# Machine-learning estimates for known or invented materials (not calculations)

1. Rb2TeSe2 (Cmc21), (110) surface, from the bulk band edges: ML-r²SCAN ionization energy 4.12 eV
2. Ca$_{2}$HfZrS$_{6}$ (P2$_{1}$/c), (010) surface, from the bulk band edges: ML-HSE06 ionization energy 6.73 eV
3. RuAsSi (P2$_{1}$/c), (001) surface, from the bulk band edges: ML-HSE06 ionization energy 5.17 eV
4. Cs$_{2}$KLuI$_{6}$ (Fm$\bar{3}$m), (331) surface, from the bulk band edges: ML-r2SCAN+rVV10 ionization energy 6.00 eV
5. ordered Hg$_{0.25}$Zn$_{0.75}$O (Pmn2$_{1}$), (100) surface, from the bulk band edges: ML-r²SCAN ionization energy 5.92 eV
6. SrCN2 (Pnnm), (110) surface, from the bulk band edges: ML-r²SCAN ionization energy 4.82 eV
7. KYGeS4(001) (P21), from the bulk band edges: ML-HSE06 ionization energy 4.77 eV
8. La$_{2}$BePtO$_{6}$ (P2$_{1}$/c), (111) surface, from the bulk band edges: ML-r²SCAN ionization energy 5.57 eV